Compound & Functional & Electron barrier [eV] \\
\hline
BaF2 (110)/Re (0001) interface & ML-r²SCAN+rVV10 with HSE06 band edges & 3.41 \\
AgMg(110) on LiF(001) (rock salt structure) & ML-r²SCAN+rVV10 with HSE06 band edges & 5.03 \\
GaN (10−10)/Co (0001) interface & ML-r²SCAN+rVV10 with HSE06 band edges & 1.33 \\
Mo(110) on TeO2(101) (paratellurite structure) & ML-r²SCAN+rVV10 with HSE06 band edges & 1.77 \\
diamond-structured C (110)/Mo (110) interface & ML-r²SCAN+rVV10 with HSE06 band edges & 4.14 \\
layered boron nitride-structured BN (0001)/Sb (0001) interface & ML-r²SCAN+rVV10 with HSE06 band edges & 3.21 \\
MgSiN2 (100)/Ta (110) interface & ML-r²SCAN+rVV10 with HSE06 band edges & 2.60 \\
AlPO4 (10−12)/Pd (001) interface & ML-r²SCAN+rVV10 with HSE06 band edges & 3.34 \\
Au(001) on MgWO4(010) (wolframite structure) & ML-r²SCAN+rVV10 with HSE06 band edges & 1.54 \\
Ni(111) on BaF2(111) (fluorite structure) & ML-r²SCAN+rVV10 with HSE06 band edges & 3.40 \\
Si2N2O (010)/Hf (0001) interface & ML-r²SCAN+rVV10 with HSE06 band edges & 3.41 \\
MgWO4 (010)/Ni (111) interface & ML-r²SCAN+rVV10 with HSE06 band edges & 0.80 \\
Mg(0001) on MoO3(100) (molybdite structure) & ML-r²SCAN+rVV10 with HSE06 band edges & 0.33 \\
ZnWO4 (010)/Ni (001) interface & ML-r²SCAN+rVV10 with HSE06 band edges & 0.59 \\
NaTaO3 (120)/Cr (110) interface & ML-r²SCAN+rVV10 with HSE06 band edges & 0.00 \\
tetragonal zirconia-structured HfO2 (001)/Tl (0001) interface & ML-r²SCAN+rVV10 with HSE06 band edges & 1.26 \\